# ML estimates for real and hypothetical materials

| crystal | symmetry | functional | remark | result |
|---|---|---|---|---|
| amorphous 44.9Al2O3–50.7SrO–4.3TiO2 (mol%) | - | ML-r²SCAN | a learned potential made the glass | E_form -3.19 eV per atom |
| NiPd5In2(110) slab | Cmmm | ML-r²SCAN | - | E_vac − EF 4.43 eV |
| Li5RhN4(111) slab | P4/m | ML-r²SCAN | - | γ_surf 0.66 J/m2 |
| Hf3Fe2(01-15) slab | R-3m | ML-r²SCAN | - | E_vac − EF 3.97 eV |
| cubic KCl (100)/kesterite Cu2ZnSnS4 (100) | - | ML-r2SCAN+rVV10 | this method failed a lab check | work of interfacial separation 0.13 J/m2 |
| amorphous 49.2Y2O3–20.3Al2O3–30.5SiO2 (mol%) | - | an ML model of a learned potential | - | dens. 4.25 g/cm^3 |
| amorphous 92TiO2–8SiO2 (mol%) | - | ML-r2SCAN with HSE06's shift | a learned potential made the glass; this method failed a lab check | estimated Tauc optical gap 4.04 eV |
| Be3CdB2(011) slab | Pnma | ML-r²SCAN | - | E_vac − EF 3.86 eV |